Predictions of a model fitted to DFT for known or invented materials:

| Compound | Symmetry | Method | Efficiency of an ideal solar cell 0.5 μm thick by direct absorption [%] |
|---|---|---|---|
| C$_{16}$H$_{20}$N$_{10}$O$_{4}$S$_{2}$Zn | P-1 | ML-r2SCAN+rVV10 shifted to the HSE06 gap | 1.0 |
| Tl$_{2}$MoON$_{5}$ | Pnma | ML-r2SCAN+U+rVV10 shifted to the HSE06 gap | 20.6 |
| NaLiHfO$_{3}$ | Cmcm | ML-r2SCAN shifted to the HSE06 gap | 0.0 |
| LiN$_{3}$O$_{8}$ | C2/c | ML-r2SCAN shifted to the HSE06 gap | 0.0 |
| Ca3YRhO6 | R-3c | ML-r2SCAN shifted to the HSE06 gap | 0.0 |
| RaHfS$_{3}$ | Pm-3m | ML-r2SCAN+rVV10 shifted to the HSE06 gap | 20.7 |
| Fr$_{2}$RhF$_{6}$ | P-3m1 | ML-r2SCAN shifted to the HSE06 gap | 3.7 |
| Rb$_{2}$AgYI$_{6}$ | Fm-3m | ML-r2SCAN+rVV10 shifted to the HSE06 gap | 0.3 |
| ZnBeCl$_{4}$ | I222 | ML-r2SCAN+rVV10 shifted to the HSE06 gap | 0.0 |
| Rb2Na2CeSe4 | C2/m | ML-r2SCAN+rVV10 shifted to the HSE06 gap | 17.0 |
| Fe$_{4}$Hf$_{3}$O$_{12}$ | P1 | ML-r2SCAN shifted to the HSE06 gap | 1.4 |
| RbLiLa$_{2}$S$_{4}$ | Cmcm | ML-r2SCAN shifted to the HSE06 gap | 2.3 |
| BaBe(PO$_{4}$)F | Cc | ML-r2SCAN+rVV10 shifted to the HSE06 gap | 0.0 |
| Cl₆CsCuSc | C2 | ML-r2SCAN+rVV10 shifted to the HSE06 gap | 2.3 |
| Ca$_{2}$La$_{2}$Au$_{2}$O$_{9}$ | C2/m | ML-r2SCAN shifted to the HSE06 gap | 6.9 |
| CrVS$_{3}$ | P2$_{1}$/m | ML-r2SCAN+U shifted to the HSE06 gap | 26.9 |
| BaCo$_{4}$Sb$_{2}$O$_{12}$ | I-4 | ML-r2SCAN+U shifted to the HSE06 gap | 0.9 |
| KThSb$_{2}$Se$_{6}$ | P2$_{1}$/c | ML-r2SCAN+rVV10 shifted to the HSE06 gap | 22.1 |
| CuSiAu$_{2}$O$_{6}$ | C2/c | ML-r2SCAN+U shifted to the HSE06 gap | 5.0 |
| CaMg$_{4}$O$_{5}$ | I4/m | ML-r2SCAN shifted to the HSE06 gap | 0.0 |
| GaRhI$_{6}$ | C2/m | ML-r2SCAN+rVV10 shifted to the HSE06 gap | 17.7 |
| Pb2MnCl8 | C2/m | ML-r2SCAN+rVV10 shifted to the HSE06 gap | 16.2 |
| Rb$_{3}$Cs$_{2}$I$_{3}$Cl$_{2}$ | I4/mmm | ML-r2SCAN shifted to the HSE06 gap+SOC | 0.0 |
| MnSn4(PO4)6 | R-3 | ML-r2SCAN+U shifted to the HSE06 gap | 0.0 |
| W$_{2}$YF$_{6}$ | C2/m | ML-r2SCAN+U+rVV10 shifted to the HSE06 gap | 8.1 |
| Mg$_{2}$VSe$_{6}$ | Pmmm | ML-r2SCAN+rVV10 shifted to the HSE06 gap | 24.3 |
| C$_{8}$H$_{4}$Cu$_{3}$BrN$_{8}$ | P-1 | ML-r2SCAN+rVV10 shifted to the HSE06 gap | 3.6 |
| Sr3CoTeN2 | P4/mmm | ML-r2SCAN shifted to the HSE06 gap | 17.4 |
| SbP$_{3}$SeS$_{10}$ | R3 | ML-r2SCAN+rVV10 shifted to the HSE06 gap | 22.0 |
| NiP2O6 | Cc | ML-r2SCAN shifted to the HSE06 gap | 0.0 |
| Sc$_{4}$Cr$_{5}$MoO$_{24}$ | P1 | ML-r2SCAN+rVV10 shifted to the HSE06 gap | 1.0 |
| Y$_{3}$Se$_{2}$SBr$_{3}$ | P-1 | ML-r2SCAN+rVV10 shifted to the HSE06 gap | 1.2 |